crystal  space group  functional  lowest plasmon energy ħω_pl [eV]
Ga2NiSr  Cmcm, #63  ML-r2SCAN meta-GGA  12.6
HfMgRuAl  Pmmm  ML-r2SCAN meta-GGA  16.5
SrYMoC5  Fmmm  ML-r2SCAN meta-GGA  7.2
SiRhGa2  P4/mmm, #123  ML-r2SCAN meta-GGA  17.4
SbY5Ag6  Cmmm, #65  ML-r2SCAN meta-GGA  11.6
Sr2N  P-3m1  ML-r2SCAN meta-GGA  1.1
Zn8Sc3Y  P3m1, #156  ML-r2SCAN meta-GGA  13.4
Zr6Al4BPd2Pt2  R3, #146  ML-r2SCAN meta-GGA  16.2
GaMoRh2  P4/mmm, #123  ML-r2SCAN meta-GGA  15.8
Pd12TaY3  P4/mmm, #123  ML-r2SCAN meta-GGA  9.6
IrBaAs  I4_1md, #109  ML-r2SCAN meta-GGA  12.0
Ca2SrSi6  C2/m, #12  ML-r2SCAN meta-GGA  13.9